Estimates, from a fitted model

Table. ML-estimated bulk modulus [GPa].
HPt2, 238
K2TeF6, 22.2
GdKO2, 80
Sr2FeReO6 (strontium iron rhenium oxide), 174
RbBaI3, 13.3
Be0.3Zn0.7O, 156
GaAsSe4, 21.8
Ba2F13H4P, 29.4
TiGa0.13Si1.87, 138
Ti4Pb2S, 104
Cu2Si3O, 111
ErZnO3, 161
InAsS, 53
Sn2OSe (R3m), 34.3
ordered Mg0.5Cd0.5GeO3, 123
CaN0.95O0.05, 72
S2ON, 9.5
BrMoO, 36.1
K(FeAs3)4, 106
Al2GeO5 (Pnnm), 143
CaPdGa3 (Cmcm), 79
Bi0.97As0.03, 34.6
BaAlO3, 103
GdBiPt0.9Pd0.1, 104
Gd0.7La0.3BO3, 144
W0.97I0.03, 295
TmNbTe4, 37.1
HfNb2O7, 146
Ca2InFeO5, 130
FeMoHRuO7, 72
Ni0.44V0.56, 196
K2Dy4Hf4CoO16, 152